Q: What does ML-HSE06 give for Na₅Ca₄V₄O₁₇ (I4̄)?
A: The high-frequency dielectric constant ε∞ is 3.07.

Q: What does ML-HSE06 give for Sr₂PmTa₂GaO₁₀ (I4̄2d)?
A: The high-frequency dielectric constant ε∞ is 3.91.

Q: What does ML-r2SCAN and r2SCAN+rVV10 give for TePSe (C2/m)?
A: The high-frequency dielectric constant ε∞ is 15.9.

Q: What does ML-HSE06 give for Ra₃W₂O₉ (P2₁/m)?
A: The high-frequency dielectric constant ε∞ is 3.90.

Q: What does ML-r²SCAN give for Al₁₀O₉As₄ (Amm2)?
A: The ε∞ (r2SCAN) is 4.31.

Task: estimate the ML-r2SCAN+U and HSE06 result for Mn₂InSbO₆ (P1).
Answer: high-frequency dielectric constant ε∞ 4.07

Q: What does ML-r2SCAN and r2SCAN+rVV10 give for Mg₉Be₃Bi₂Te₁₂Se₃ (P3̄m1)?
A: The high-frequency dielectric constant ε∞ is 8.7.

Q: What does ML-r²SCAN give for NaInF4 (Pbcn)?
A: The high-frequency dielectric constant ε∞ is 2.11.

Task: estimate the ML-r²SCAN result for Sr₇PbS₁₆ (I4/mmm).
Answer: ε∞ (r2SCAN) 5.58

Q: What does ML-HSE06 give for ZnSn₂Te₂As₂ (P1)?
A: The high-frequency dielectric constant ε∞ is 11.4.

Task: estimate the ML-r²SCAN result for Ba3Sr3Si4Bi4As4 (P21/c).
Answer: high-frequency dielectric constant ε∞ 10.8

Task: estimate the ML-r²SCAN result for Zr15O29(TeO3) (P1).
Answer: high-frequency dielectric constant ε∞ 4.94

Task: estimate the ML-r²SCAN result for Ba₄Na₉Ca₂Bi₃O₁₈ (Fddd).
Answer: high-frequency dielectric constant ε∞ 3.67

Q: What does ML-r2SCAN and r2SCAN+rVV10 give for GaAl₂Te₃ (C2/m)?
A: The high-frequency dielectric constant ε∞ is 7.38.

Task: estimate the ML-r²SCAN result for Li₃Ra₂PN₄ (C2/m).
Answer: ε∞ (r2SCAN) 5.37

Q: What does ML-r²SCAN give for Ba₆Pd₅O₁₅ (C2)?
A: The high-frequency dielectric constant ε∞ is 5.72.

Q: What does ML-HSE06 give for Ni2MnHfO6 (P21/c)?
A: The high-frequency dielectric constant ε∞ is 5.75.

Q: What does ML-r2SCAN+U and HSE06 give for Ag₂CoCl₄ (Pnma)?
A: The high-frequency dielectric constant ε∞ is 3.42.

Task: estimate the ML-r2SCAN and r2SCAN+rVV10 result for Lu₂Se₂S (Immm).
Answer: high-frequency dielectric constant ε∞ 6.55

Task: estimate the ML-r²SCAN result for ZnS₂O₃·2H₂O (P2₁/c).
Answer: ε∞ (r2SCAN) 2.86

Task: estimate the ML-HSE06 result for InScO₂Se (P2₁/m).
Answer: high-frequency dielectric constant ε∞ 5.48

Task: estimate the ML-HSE06 result for MgCa2Sc6O12 (P-3).
Answer: high-frequency dielectric constant ε∞ 3.83

Q: What does ML-r²SCAN give for La₆Zr₂Cu₃SnO₁₈ (P1̄)?
A: The high-frequency dielectric constant ε∞ is 5.10.

Task: estimate the ML-r²SCAN result for C₁₆H₁₂O₁₀ (P1̄).
Answer: high-frequency dielectric constant ε∞ 2.93